{"compound": "V12MnGe3", "space_group": "Pmmm, #47", "method": "ML-r2SCAN meta-GGA", "Drude plasma frequency [eV]": 2.28}